Calculated results with some random noise added

{"formula": "Hf0.5Zr0.5O2 in hafnia's polar orthorhombic form, with Hf and Zr in alternate (001) planes", "case": "vacancy on the Zr sublattice and a vacant O site side by side", "xc": "approximate HSE06", "remark": "v_Zr can rearrange into a lower defect", "pair binding energy at total charge -2 [eV]": 3.23}
{"formula": "fluorite CaF2", "case": "nearest-neighbour pair of the La_Ca substitutional defect and La occupying one Ca site", "xc": "approximate HSE06", "ε(+1/0) − E_V [eV]": 7.72}
{"formula": "wurtzite ZnO", "sg": "P63mc", "case": "Mg substituting for Zn next to a S_O substitution", "xc": "approximate HSE06", "binding energy of the complex formed via Mg_Zn(0) + S_O(0) → Mg_Zn–S_O(0) [eV]": -0.43}
{"formula": "SrTiO3", "sg": "I4/mcm", "case": "interstitial Sn diffusion, tetragonal, charge +4", "xc": "approximate r2SCAN", "long-range migration barrier (in all three dimensions) [eV]": 2.67}
{"formula": "beta-Ga2O3", "sg": "C2/m", "case": "substitutional Ge on the Ga site and C on the O sublattice on neighbouring sites", "xc": "approximate HSE06", "remark": "C_O–Ge_Ga(+5) may not be converged; the host may rearrange around C_O–Ge_Ga(+5)", "(+5/+1) level measured from the valence band maximum [eV]": 1.82}
{"formula": "monoclinic HfO2", "case": "lanthanum atom occupying a hafnium site next to tungsten in place of one hafnium atom", "xc": "approximate HSE06", "stabilization energy of the pair in La_Hf(0) + W_Hf(+2) → La_Hf–W_Hf(+2) [eV]": 0.7}
{"formula": "zinc-blende InP", "sg": "F-43m", "case": "complex of P in place of one In atom and Zn in place of one In atom", "xc": "approximate HSE06", "0/-1 ionization level above the VBM [eV]": 1.07}
{"formula": "zinc-blende GaAs", "case": "complex of a Zn atom occupying a Ga site and a vacant As site", "xc": "approximate HSE06", "remark": "v_As can rearrange into a lower defect", "binding energy with pair and constituents neutral [eV]": 2.07}
{"formula": "sapphire (Al2O3)", "case": "Ge on the Al sublattice immediately neighbouring Zr substituting for Al", "xc": "approximate HSE06", "defect-pair binding energy for Ge_Al(-1) + Zr_Al(-1) → Ge_Al–Zr_Al(-2) [eV]": 1.34}
{"formula": "Ge-I", "case": "single Ga atom replacing Ge paired with an empty Ge lattice site at nearest-neighbour distance", "xc": "approximate HSE06", "-2/-3 ionization level above the VBM [eV]": 0.59}
{"formula": "SnO2", "case": "N on interstitial sites [+1], rutile, unpaired electrons: 2", "xc": "approximate r2SCAN", "remark": "If the spin changes on the way, to 0 unpaired electrons, the barrier in r2SCAN could be as low as 1.06 eV; If the spin changes on the way, to 0 unpaired electrons, the barrier in HSE06 could be as low as 1.03 eV", "kinetic barrier to long-range diffusion (along [1 -1 0]) [eV]": 1.38}
{"formula": "hafnon (HfSiO4)", "case": "nearest-neighbor pair of interstitial hydrogen and titanium in place of one hafnium atom", "xc": "approximate HSE06", "pair binding energy (Ti_Hf(-1) + H_i(+1) → Ti_Hf–H_i(0)) [eV]": 0.71}